Machine-learned estimates follow: all values approximate what the named method would give, and none is a calculation or measurement. Some random noise has been added.

The binding energy (positive if they attract) (between neutral defects) obtained with ML-estimated HSE for a Se–Bi defect pair (Se_Ge–Bi_Ge) in Ge is about 1.0 eV.
Checked the ML-estimated HSE pairing energy (energy cost of separating the pair) for neutral defects for a defect pair of magnesium on a lattice site and a tungsten interstitial defect in diamond-cubic Ge (Fd-3m, no. 227) and got 1.92 eV.
The ML-estimated r2SCAN+rVV10 number for the relaxed adhesion energy (work per area to split the interface, minimized over which surface keeps the impurity) of the Pd(001)-on-X2 oxyorthosilicate-type Y$_{2}$SiO$_{5}$($\bar{1}$11) interface carrying 13.2 atoms/nm² of Mn (remark: this method failed a lab check: a work of adhesion's change between two substrates) is 2.1 J/m².
In this work, the interfacial work of separation for Au(001) on scheelite-type CaWO$_{4}$(001) with 12.9 atoms of O per square nanometre where the two meet (remark: this method failed a lab check: a work of adhesion's change between two substrates) at the ML-estimated r2SCAN+rVV10 level is 0.3 J/m².
Within the ML-estimated r²SCAN approximation, the relaxed film-substrate work of separation for the CuPd(110)/In$_{2}$O$_{3}$(110) (bixbyite type) boundary decorated with an amount of Mn equivalent to 0.67 ML (remark: not checked against measurements) takes the value 2.8 J/m².
Checked the ML-estimated r²SCAN relaxed interfacial work of separation for the NiAl(110)/Al-terminated 211 MAX-type Ti$_{2}$AlC(0001) stack with 0.69 ML of N between the layers (remark: not checked against measurements) and got 1.65 J/m².
Note on O_{N}–Scᵢ in alpha-GaN: binding energy Eb (positive = bound) for neutral pair from neutral constituents with ML-estimated HSE is about 0.8 eV.
For a system consisting of a substitutional P atom at the buried interface of HfIr$_{3}$ (relaxed from COD 1522740)-covered Si(111) (remark: an idealized interface), the ML-estimated r²SCAN energy of segregation (dopant at the optimal interface site minus dopant in the semiconductor) is about -0.7 eV.
In the ML-estimated HSE description of the Sb$_\text{Ge}$–Cl$_\text{Ge}$ pair in α-Ge, the binding energy (positive if they attract) (between neutral defects) is about 1.0 eV.
With ML-estimated HSE, the trapping energy (energy released when the neutral cluster binds one more neutral interstitial) for the defect in Si made by adding an extra Ta atom between lattice sites to the Ga4V complex is 1.82 eV.
Going by ML-estimated r²SCAN, the bulk-to-interface segregation energy for a single S interstitial at the interface that Ge(110) forms with HfGe (remark: an idealized interface) should be -1.3 eV.
At the ML-estimated HSE level, the Eb (positive means attraction) for neutral pair from neutral constituents for an O–F defect pair (O_Si–F_i) in zinc-blende SiGe (F-43m, ordered alloy structure) is 1.7 eV.
